Estimates for ideal, clean interfaces

1. cubic ZnS(100) grown on orthorhombic BaTiO$_3$(010): ML-predicted r²SCAN+rVV10 work of separation W$_{sep}$ 0.7 J/m²
2. cubic Li$_2$S(111) grown on trigonal Ge$_2$As$_2$Te$_5$(0001): ML-predicted r²SCAN+rVV10 work of separation W$_{sep}$ 0.4 J/m²